Estimated by a model fitted to DFT

Si, Cr interstitial complexed with substitutional Pt by ML-predicted hybrid DFT (HSE06) → association energy (positive if bound) for Pt_Si^0 + Cr_i^+1 -> (Pt_Si–Cr_i)^+1 0.85 eV
monoclinic HfO2 (P21/c, #14), Ta dopant on a Hf site complexed with a Mo dopant on a Hf site by ML-predicted hybrid DFT (HSE06) → association energy (positive if bound) for Mo_Hf^+1 + Ta_Hf^+1 -> (Mo_Hf–Ta_Hf)^+2 -0.16 eV
hafnium zirconium oxide HfZrO4 (Pc, #7), Na interstitial complexed with a Si dopant on a Zr site, long-range-ordered alloy by estimated hybrid DFT (HSE06) → association energy (positive if bound) for Si_Zr^0 + Na_i^+1 -> (Si_Zr–Na_i)^+1 0.78 eV
β-Ga2O3 (C2/m, #12), Mo dopant on a Ga site complexed with a Mo dopant on a Ga site by ML-estimated hybrid DFT (HSE06) → association energy (positive if bound) for Mo_Ga^+1 + Mo_Ga^+2 -> (Mo_Ga–Mo_Ga)^+3 -0.65 eV
monoclinic ZrO2 (P21/c), Be on Zr's site next to Ti on Zr's site by ML-estimated hybrid DFT (HSE06) → association energy (positive if bound) for Be_Zr^0 + Ti_Zr^0 -> (Be_Zr–Ti_Zr)^0 0.42 eV
zinc-blende GaAs (F-43m), Si on Ga's site next to interstitial Li by ML-predicted hybrid DFT (HSE06) → association energy (positive if bound) for Si_Ga^+1 + Li_i^+1 -> (Si_Ga–Li_i)^+2 -0.38 eV
gallium nitride GaN, nitrogen divacancy by estimated hybrid DFT (HSE06) → association energy (positive if bound) for V_N^0 + V_N^0 -> (V_N–V_N)^0 1.07 eV
α-Al2O3 (R-3c, #167), F interstitial complexed with a Ca dopant on an Al site by surrogate hybrid DFT (HSE06) → association energy (positive if bound) for neutral defects 1.33 eV
4H-SiC, K interstitial complexed with a Zn dopant on a Si site by ML-estimated hybrid DFT (HSE06) → association energy (positive if bound) for neutral defects 3.6 eV
indium phosphide InP, Ge dopant on an In site complexed with a Cd dopant on an In site by ML-predicted hybrid DFT (HSE06) → association energy (positive if bound) for E_F at the CBM 0.32 eV
wurtzite AlN (P63mc), As on Al's site next to Si on N's site by ML-hybrid DFT (HSE06) → association energy (positive if bound) for E_F at the CBM 0.57 eV
Ge, substitutional Te complexed with substitutional Te by ML-predicted hybrid DFT (HSE06) → association energy (positive if bound) for neutral defects -0.13 eV
molybdenite (MoS2) (P63/mmc, #194), H interstitial complexed with a Si dopant on a Mo site by surrogate hybrid DFT (HSE06) → association energy (positive if bound) for E_F at midgap 1.86 eV